* HfPtSc (space group Pnma), (210) surface: ML-RPBE adsorption energy of OH calculated with the RPBE functional -2.10 eV
* Ag2ZnGe4TeS6(011) surface (space group P-1, No. 2), from the bulk band edges: ML-HSE06 ionization potential (IP) 5.75 eV
* Zn3Ca4SrAsF13 (space group P4/nmm, No. 129): ML-r2SCAN electronic contribution to the dielectric constant 2.93
* CaGa5SiNi5 (space group P2/m, No. 10): ML-r2SCAN G 63 GPa
* NbCoCd2O6 (space group P21/c, No. 14): ML-r²SCAN+U G 93 GPa
* oP10-CrB4(101)/monoclinic Pb2O3(10-1) Schottky contact: ML-r²SCAN+rVV10 with HSE06 band edges (remark: this method failed a lab check) Schottky barrier to the conduction band 0.36 eV
* Pd2RhV (space group Pmmn, No. 59): ML-r2SCAN predicted energy gap 0.00 eV
* Si0.69Mg0.31O1.271N0.279 glass: ML-r2SCAN (remark: a learned potential made the glass) formation energy per atom -2.53 eV/atom